Neural-network predictions for real and hypothetical materials.

[an ML model of the study of a defect (r2SCAN+rVV10, against HSE06's band edges)] orthorhombic As4S3 (space group Pnma, #62), interstitial In (In_i) (remark: further charges may be stable): defect's formation energy in mid-gap, under the growth that favours it = 2.28 eV
[ML-r2SCAN+rVV10] rhombohedral Ga2MgSb2O7 (space group R32, #155): predicted band gap = 3.49 eV
[ML-r2SCAN+rVV10 with HSE06 band edges] C2/m SrBi2O4(100) on P-4m2 Si3Ge(112) [diamond structure (110)]: valence offset (film less substrate) = -2.28 eV
[ML-r2SCAN with HSE06's shift] lanthanum gallium niobium oxide glass (Ga/(La+Ga+Nb) = 0.11, Nb/(La+Ga+Nb) = 0.07) (remark: a learned potential made the glass; this method failed a lab check): predicted Tauc gap = 4.73 eV
[ML-DFT (r2SCAN)] triclinic Rb2Cs2Te2Se3S3 (space group P-1, #2): shear modulus = 5.0 GPa
[ML-DFT (r2SCAN)] rhombohedral Ni3Sc (space group R-3m, #166): shear modulus = 74 GPa
[ML-r2SCAN+rVV10] 1L PtS2/HfN(100): unrelaxed work of separation = 2.63 J/m²
[ML-r2SCAN+rVV10 with HSE06 band edges] monolayer SnO on TaC(100) (remark: this method failed a lab check): electron barrier = 1.30 eV